Compound	Space group	Theory	Reflectance at the dip [%]
cubic Ba3Ca21Mg12Bi2	Im-3	ML-r²SCAN	49.8
rhombohedral Au2BaAl3	R3m	ML-r²SCAN	41.1
tetragonal Hf5Rh4Zn	P4/mmm	ML-r²SCAN	31.5
Mg4Zn3Ga2	C2/m	ML-r²SCAN	73.5